Task: estimate the ML-HSE06 result for Si21Y11.6Ti3.6O58N5.7 glass (remark: a learned potential made the glass).
Answer: predicted E_g (with band tails) 4.04 eV

Task: estimate the ML-HSE06 result for La36.9Al7O36.4N19.6 glass (remark: a learned potential made the glass).
Answer: predicted E_g (with band tails) 3.11 eV

Q: What does ML-PBEsol give for the (021) facet of Ca4InS3 (calcium indium sulfide) (space group No. 65)?
A: The surface energy is 0.54 J m-2.

Task: estimate the ML-r²SCAN with hybrid band edges result for Si0.8Zr0.2O2 in contact with Ge (remark: a learned potential made the glass; this method failed a lab check).
Answer: conduction band offset E_c(insulator) − E_c(semiconductor) 3.98 eV

Task: estimate the ML-r²SCAN+rVV10 result for Fr2NbCl6 (francium niobium chloride) (space group No. 225).
Answer: predicted electronic band gap 0.36 eV

Q: What does ML-r2SCAN give for LuBi3O6 (space group Ia-3)?
A: The optical dielectric constant is 5.29.

Q: What does ML-r²SCAN+rVV10 give for Sn27.5Zn7.2Ba1.4O63.8 glass (remark: a learned potential made the glass)?
A: The formation energy E_f is -1.76 eV atom⁻¹.

Q: What does ML-r2SCAN give for the (110) surface of Ba2HfGeO6 (space group I4/m)?
A: The surface energy is 1.16 J m-2.

Task: estimate the ML-r²SCAN on a learned potential's paths result for magnesium vacancy hopping in MgAl2O4 (magnesium aluminum oxide) (space group No. 227) (ion charge: 2, path: the easiest).
Answer: migration energy ΔE_m 0.69 eV

Q: What does ML-r²SCAN+rVV10 give for Si20.8W9.4O69.8 glass (remark: a learned potential made the glass)?
A: The formation energy E_f is -2.65 eV atom⁻¹.

Task: estimate the ML-r2SCAN result for the (012) facet of MoAlGe4 (molybdenum aluminum germanide) (space group No. 59).
Answer: WF 4.47 eV

Task: estimate the ML-DD-RSH-CAM with spin-orbit coupling result for BScAl2Sb4 (space group No. 111).
Answer: predicted electronic band gap 0.82 eV